Predictions of a model fitted to DFT.

When Si₀.₈₁Al₀.₁₉O₀.₅₅₃N₀.₉₀₂ glass is calculated with ML-r2SCAN+rVV10 (remark: a learned potential made the glass), the ρ is 2.9 g/cm³.
We ran ML-r2SCAN+rVV10 on Zr₀.₈₄La₀.₁₆O₀.₉₂N₀.₆₆₆ glass (remark: a learned potential made the glass) and found that its ρ is 5.7 g/cm³.